Sr$_2$Eu$_4$Zn$_8$Sb$_3$Au$_3$ [No. 15] | ML-r²SCAN+rVV10 | density of states at the Fermi energy 0.34 per eV per atom